crystal	symmetry	method	elastic modulus c13 [GPa]
Mg2Zr3ZnRu4	P4/mmm	ML-DFT-r2SCAN	89